1. LaCa2AsS6 in Pmc2_1, #26: ML-DFT-r2SCAN effective hole mass 1.5 mₑ
2. TiK2Cl4F2 in C2/m, #12: ML-r2SCAN+rVV10 effective hole mass 1.7 mₑ